Note: every value here is a machine-learned estimate of the named method's result; none was calculated or measured. Some random noise has been added.

For an extra tantalum atom between lattice sites at the interface of Ir on Si(111) (remark: an idealized interface), we find the estimated r2SCAN meta-GGA segregation energy (dopant energy at the best interface site minus that inside the semiconductor) to be -2.6 eV.
Estimated r2SCAN meta-GGA puts the film-substrate work of separation (including relaxation, with the impurity remaining on the surface where it is more stable) for Pb(001)/Pd$_{2}$Si(10-11) with 4.7e14 carbon atoms per square centimetre between film and substrate (remark: not checked against measurements) at 1.0 J/m2.
With estimated HSE06 hybrid DFT, the pair binding energy (neutral defects, positive means attraction) for interstitial B next to interstitial Co in diamond cubic Si (Fd-3m) is 2.17 eV.
We consider interstitial Au next to interstitial Pt in ZrSiO4 (I41/amd), for which the estimated HSE06 hybrid DFT complex binding energy for neutral pair from neutral constituents (isolated defects minus complex) is 3.7 eV.
In the case of Re on SiGe(110) with a single manganese interstitial at the interface (remark: an idealized interface), the segregation energy from estimated r2SCAN meta-GGA is about -2.49 eV.
When Be at the Al position next to P at the Al position (Be_{Al}–P_{Al}) in θ-Al2O3 (#12) is treated with estimated HSE06 hybrid DFT, the association energy for neutral defects (energy cost of separating the pair) is about 5.7 eV.
